At the ML-DFT-r2SCAN level, Na3Se3Tm (P2_13) (remark: without LO-TO splitting) shows a highest zone-center phonon frequency of 214 cm⁻¹. At the ML-HSE06 with spin–orbit coupling level, the Ga0.25Al0.75P/Ga0.625Al0.375P interface on GaAs(110) (remark: this method failed a lab check) shows a hole barrier from the first layer into the second of -0.22 eV.